These calculated values have been blurred a little, so none is exact

approximate DFT-HSE06 predicts that substitutional zinc on the indium site neighboring substitutional zinc on the indium site in cubic In<sub>2</sub>O<sub>3</sub> has a binding energy (positive if they attract) (Fermi level at mid-gap) of 0.35 eV.
approximate DFT-HSE06 gives Ge on Al's site next to N on O's site in alpha-Al2O3 (R-3c) a binding energy (positive if they attract) (Ge_Al(-1) + N_O(-1) → Ge_Al–N_O(-2)) of -0.36 eV.